Machine-learning estimates, not calculations

tetragonal BaCu₂O₂(112) covered by cubic ZrN(100)
functional: surrogate r²SCAN+rVV10
remark: this method failed a lab check: work of separation
separation work: 1.8 J/m2